Surrogate-model predictions

1. P4/nmm PrOI (001) covered by C2/m CuAl (11-2): surrogate r2SCAN+rVV10 (remark: this method failed a lab check: work of separation) separation work 0.32 J/m^2